Approximate values from a learned model (not calculations)

ML-HSE06 gives a N interstitial in MoN6Zr3 [No. 73] (remark: further charges may be stable) an acceptor ionization energy (-/0) of 1.16 eV.
ML-r2SCAN+rVV10 with HSE06 band edges gives Fe incorporated on the Sr sublattice in BFN2Sr2 [No. 62] (remark: further charges may be stable) an acceptor ionization energy (-/0) of 3.05 eV.
ML-DD-RSH-CAM predicts that a S vacancy in FrRbS [No. 62] (remark: further charges may be stable) has an acceptor ionization energy (-/0) of 4.09 eV.
ML-r2SCAN with HSE06 band edges gives Cl incorporated on the O sublattice in Ga2MgO4 [No. 74] (remark: further charges may be stable) an acceptor ionization energy (-/0) of 4.64 eV.
ML-r2SCAN+rVV10 with HSE06 band edges predicts that Na on Sn's site in SnSe2 [P-3m1] (remark: further charges may be stable) has an acceptor ionization energy (-/0) of 0.47 eV.
ML-HSE06 gives Zr incorporated on the Sb sublattice in ordered Sb2Te0.5Se2.5 [No. 10] (remark: further charges may be stable) an acceptor ionization energy (-/0) of 0.52 eV.
ML-r2SCAN with HSE06 band edges predicts that Sn vacancy in MgSn2O5 [Cmcm] (remark: further charges may be stable) has an acceptor ionization energy (-/0) of 2.25 eV.
ML-HSE06 gives Mg incorporated on the Ca sublattice in Ca5N6Si2 [No. 12] (remark: further charges may be stable) an acceptor ionization energy (-/0) of 3.49 eV.
ML-r2SCAN with HSE06 band edges predicts that a Pd vacancy in FNa5O16Pd4Pr4 [No. 82] (remark: further charges may be stable; 4f levels left out) has an acceptor ionization energy (-/0) of 1.10 eV.
ML-DD-RSH-CAM predicts that an O vacancy in LaO4Pa [No. 13] (remark: further charges may be stable) has an acceptor ionization energy (-/0) of 5.17 eV.
ML-HSE06 gives a Cu vacancy in AlCuSSe [No. 9] (remark: further charges may be stable) an acceptor ionization energy (-/0) of 0.11 eV.
ML-r2SCAN with HSE06 band edges gives a Nb interstitial in scheelite LaNbO4 (remark: further charges may be stable) an acceptor ionization energy (-/0) of 4.79 eV.